Machine-learned estimates follow: all values approximate what the named method would give, and none is a calculation or measurement. Some random noise has been added.

In the ML-predicted HSE06 description of interstitial Hf bound to a dopant-vacancy complex of composition Sn2V in Si (Fd-3m), the interstitial trapping energy (energy before capture minus energy after, neutral charge states throughout) is 2.3 eV.
For SiGe containing an interstitial W atom and the As_Ge substitutional defect as nearest neighbours (remark: all defects neutral), the pair binding energy expected from ML-predicted HSE06 is about 0.6 eV.
Within ML-predicted HSE06, the binding energy (neutral pair relative to its separate neutral parts, positive if bound) for the nearest-neighbour configuration of O occupying one Ge site and a single Ca atom replacing Si in SiGe, ordered as zinc blende (the real alloy is random) comes to 3.4 eV.
For a system consisting of a pair of adjacent defects in silicon comprising a single Be atom replacing Si and a substitutional As atom (remark: all defects neutral), the ML-predicted HSE06 defect-defect binding energy is 1.94 eV.
ML-predicted HSE06 | substitutional Y on the Ge site adjacent to the Zn-on-Ge substitution in SiGe (F-43m) | defect binding energy (pair and separate parts all uncharged, positive means bound) | 1.1 eV
We consider germanium containing Br substituting for Ge and the Zn interstitial as nearest neighbours, for which the ML-predicted HSE06 binding energy (neutral pair relative to its separate neutral parts, positive if bound) is about 2.7 eV.
